Neural-network predictions for known or invented materials

With ML-r2SCAN+rVV10 with HSE06 band edges, we obtain for Dy on K's site in KDyTe2 (space group R-3m) (in the growth that favours it most) (remark: further charges may be stable) a formation energy with Fermi level in mid gap of -0.50 eV.
Calculations on C on As's site in CoAs2 (space group P21/c) (in the growth that favours it most) with ML-r2SCAN with HSE06 band edges (remark: further charges may be stable) yield a formation energy with Fermi level in mid gap of 3.46 eV.
With ML-r2SCAN with HSE06 band edges, we obtain for the S self-interstitial (S_i) in Tl3CS3 (space group Pnma, #62) (in the growth that favours it most) (remark: further charges may be stable) a formation energy with Fermi level in mid gap of 0.72 eV.
Calculations on the Cl interstitial (Cl_i) in Sc2WO6 (space group P321, #150) with an ML model of the study of a defect (r2SCAN, against HSE06's band edges) (remark: further charges may be stable) yield a defect's formation energy in mid-gap, under the growth that favours it of 4.58 eV.
Calculations on a Fe-for-Se substitution (Fe_Se) in BaAg2SnSeS3 (space group P1, #1) (in the growth that favours it most) with ML-r2SCAN+rVV10 with HSE06 band edges (remark: further charges may be stable) yield a formation energy with Fermi level in mid gap of 2.23 eV.
With an ML model of the study of a defect (r2SCAN, against HSE06's band edges, with one trapped carrier's self-interaction removed), we obtain for a Ba-for-Sc substitution (Ba_Sc) in Sc2S3 (space group Fddd, #70) (remark: further charges may be stable) a defect's formation energy in mid-gap, under the growth that favours it of 2.37 eV.
With an ML model of the study of a defect (r2SCAN+rVV10, against HSE06's band edges), we obtain for the H interstitial (H_i) in MgSc2Se4 (space group Fd-3m, #227) (remark: further charges may be stable) a defect's formation energy in mid-gap, under the growth that favours it of 1.63 eV.
With ML-r2SCAN+rVV10 with HSE06 band edges, we obtain for a Sc-for-Al substitution (Sc_Al) in AgCdAlTe3 (space group Cm, #8) (in the growth that favours it most) (remark: further charges may be stable) a formation energy with Fermi level in mid gap of 0.76 eV.
With ML-r2SCAN with HSE06 band edges, we obtain for a Se-for-S substitution (Se_S) in AgZnPS4 (space group Pna21, #33) (in the growth that favours it most) (remark: further charges may be stable) a formation energy with Fermi level in mid gap of 0.12 eV.
With ML-r2SCAN with HSE06 band edges, we obtain for Mn on Sn's site in Ag2ZnSnS4 (space group I-4) (in the growth that favours it most) (remark: further charges may be stable) a formation energy with Fermi level in mid gap of 0.80 eV.
Calculations on a Cl-for-S substitution (Cl_S) in WSeS (space group P-6m2, #187) (in the growth that favours it most) with ML-r2SCAN+rVV10 with HSE06 band edges (remark: further charges may be stable) yield a formation energy with Fermi level in mid gap of 1.03 eV.